Note that the room-temperature ML-estimated highest phonon frequency of AsTl is 215 cm⁻¹.
Note that the room-temperature ML-estimated band-gap energy of Ba3S6Tm2 is 3.60 eV.